Si0.5Ge0.375Sn0.125/GaP0.25As0.75 heterostructure on a (001) GaAs substrate by ML-HSE06 + SOC (remark: this method failed a lab check) => hole barrier from the first layer into the second 0.4 eV
Al0.5Ga0.5As/Al0.6875Ga0.3125P on GaAs(001) by ML-HSE06 + SOC (remark: this method failed a lab check) => hole barrier from the first layer into the second 0.4 eV
GaP0.5As0.5/Hg0.125Cd0.8125Mg0.0625S0.9375Se0.0625 heterostructure on a (001) Zn0.125Cd0.875Se substrate by ML-HSE06 + SOC (remark: this method failed a lab check) => hole barrier from the first layer into the second 1.2 eV
In0.625Al0.0625Ga0.3125As/CdS0.6875Se0.25Te0.0625 on InP(110) by ML-HSE06 + SOC (remark: this method failed a lab check) => hole barrier from the first layer into the second 1.0 eV
Ga0.4375Al0.5625P/AlP heterostructure on a (001) GaAs substrate by ML-HSE06 + SOC (remark: this method failed a lab check) => hole barrier from the first layer into the second 0.3 eV
Al0.8125In0.1875As/InP0.625As0.375 heterostructure on a (001) InP substrate by ML-HSE06 + SOC (remark: this method failed a lab check) => hole barrier from the first layer into the second -0.1 eV
Sn0.03125Ge0.96875/Ge0.46875Si0.53125 heterostructure on a (001) Si substrate by ML-HSE06 + SOC (remark: this method failed a lab check) => hole barrier from the first layer into the second 0.6 eV
Ge0.6875Si0.3125/Al0.125Ga0.875As0.625P0.375 heterostructure on a (001) Si0.84375Ge0.15625 substrate by ML-HSE06 + SOC (remark: this method failed a lab check) => hole barrier from the first layer into the second 0.5 eV